Machine-learning estimates, not calculations

{"compound": "niobium arsenide (001)/cubic zinc sulfide (110) interface", "method": "ML-predicted r2SCAN+rVV10", "remark": "this method failed a lab check: work of separation", "work of separation [J/m²]": 2.06}
{"compound": "rhodium(001)–rock salt-structured sodium fluoride (110) interface", "method": "ML-predicted r2SCAN+rVV10", "remark": "this method failed a lab check: a work of adhesion's change between two substrates", "work of separation [J/m²]": 0.74}
{"compound": "P63/mmc Ta2GaC(0001) on F-43m GaN(111)A", "method": "ML-predicted r2SCAN+rVV10", "remark": "this method failed a lab check: work of separation", "work of separation [J/m²]": 5.2}
{"compound": "P63/mmc CuS(0001) on P-6m2 MoC(11-20)", "method": "ML-predicted r2SCAN+rVV10", "work of separation [J/m²]": 2.86}
{"compound": "beryllium(10-11)/Ba2NF(0001) interface", "method": "ML-predicted r2SCAN+rVV10", "remark": "this method failed a lab check: work of separation", "work of separation [J/m²]": 1.13}
{"compound": "iron(100)/ZrRh3(110) interface", "method": "ML-predicted r2SCAN+rVV10", "work of separation [J/m²]": 4.36}
{"compound": "BaNb4O6(100)/SrP(10-10) interface", "method": "ML-predicted r2SCAN+rVV10", "remark": "this method failed a lab check: work of separation", "work of separation [J/m²]": 2.3}
{"compound": "Pnma BaBr2(001) on I4/mmm Ba2ZnN2(001)", "method": "ML-predicted r2SCAN+rVV10", "work of separation [J/m²]": 0.58}
{"compound": "TbHg(111)/boron subphosphide (01-12) interface", "method": "ML-predicted r2SCAN+rVV10", "remark": "this method failed a lab check: work of separation", "work of separation [J/m²]": 3.02}
{"compound": "ScNi2(111)/monoclinic molybdenum dioxide (10-1) interface", "method": "ML-predicted r2SCAN+rVV10", "work of separation [J/m²]": 3.35}
{"compound": "aluminum(111)/YPd3(111) interface", "method": "ML-predicted r2SCAN+rVV10", "work of separation [J/m²]": 3.38}
{"compound": "Fm-3m ThP(100) on Fm-3m Fe3Al(100)", "method": "ML-predicted r2SCAN+rVV10", "work of separation [J/m²]": 3.03}